Neural-network predictions (not first-principles results)

We ran ML-r2SCAN+rVV10 on a (001)-oriented surface of Sn3S2Br2 (space group #12) and found that its surface energy is 0.2 J m⁻².
We ran an ML model of a dielectric-dependent hybrid+SOC on the interface of PbHfO3 with CaHfO3, (001) orientation, at the in-plane lattice constant of PrScO3 (remark: this method failed a lab check) and found that its VBO (PbHfO3 − CaHfO3) is 1.2 eV.
When the interface of InxGa1−xAs (x = 0.75) with InxAl1−xAs (x = 0.4375), (001) orientation, at the in-plane lattice constant of GaSb is calculated with ML-HSE06+SOC (remark: this method failed a lab check), the CBO (In0.4375Al0.5625As − In0.75Ga0.25As) is 0.7 eV.
When a (10-11)-oriented surface of Mg2PbV2O8 (space group #166) is calculated with ML-DFT (PBEsol), the E_vac − E_VBM is 6.2 eV.
When AlHfSc2N (space group #123) is calculated with ML-DFT (r2SCAN), the K_0 is 133 GPa.
We ran ML-DFT (r2SCAN) on Pd2PtSc6 (space group #189) and found that its Drude plasma frequency is 2.3 eV.
We ran ML-r2SCAN on a learned potential's paths on oxygen vacancy diffusion in O20Bi3B6 (space group #225) (path: the easiest) and found that its migration energy is 1.0 eV.
We ran ML-r2SCAN+U on Ni7VLa8RbO20 (space group #2) and found that its predicted band gap is 0.6 eV.
When a (100)-oriented surface of MoNb2Te4 (space group #11) is calculated with ML-r2SCAN+rVV10, the work function is 4.6 eV.
When MgNi4Te4Pt (space group #13) is calculated with ML-r2SCAN+rVV10, the modulus of elasticity in shear is 31 GPa.
We ran ML-DFT (r2SCAN) on a-Al-Si-Y-O (cation ratio Al:Si:Y = 47:33:20) (remark: a learned potential made the glass) and found that its predicted band gap (tail states included) is 4.5 eV.
We ran ML-r2SCAN+rVV10 on Pnma SrCaSi (001) on P-3m1 MgI2 (0001) (remark: this method failed a lab check) and found that its ideal work of separation (W_sep) is 0.3 J m⁻².
When Al16Ti16Zr15Sr (space group #164) is calculated with ML-DFT (r2SCAN), the formation enthalpy is -0.3 eV/atom.
When Pt2GeO6 (space group #136) is calculated with ML-r2SCAN, quasi-harmonic to first order, the r2SCAN-calculated average linear thermal expansivity at T = 300 K is 4 10⁻⁶/K.
We ran ML-hybrid DFT (HSE06) on AgSrSeF (space group #129) and found that its electronic contribution to the dielectric constant is 4.9.
When PrNaSe4 (space group #125) is calculated with ML-DFT (r2SCAN), the electronic contribution to the dielectric constant from r2SCAN is 7.3.